1. CdAl2SiAs4 (space group P-42m), (103) surface: ML-r2SCAN+rVV10 predicted gap at face 1.06 eV
2. Sr$_{8}$Mo$_{3}$OsO$_{16}$ (space group P2$_{1}$): ML-r2SCAN+U gap slope with pressure -8 meV/GPa
3. V$_{5}$Zn$_{2}$GaCu$_{2}$ (space group P4/mmm): ML-r²SCAN states at Fermi level 0.487 per eV per atom
4. Rb3(HSeO4)(SeO4) (space group P21/m): ML-r²SCAN vibrational free energy (200 K) 54.4 meV/atom